Properties predicted by machine learning for real and hypothetical materials

| Crystal | Symmetry | Functional | Density [g/cm3] |
|---|---|---|---|
| Sc₅Bi₄O₂ | C2/m | ML-DFT (r2SCAN) | 7.16 |